# Approximate values from a learned model for known or invented materials

compound & symmetry & functional & mean electron mass [m_e] \\
\hline
Cs2LiPS4 & Fddd & ML-r²SCAN+rVV10 & 1.0 \\
SnIr$_2$Ti$_2$Si & Pm, no. 6 & ML-r2SCAN meta-GGA & 0.8 \\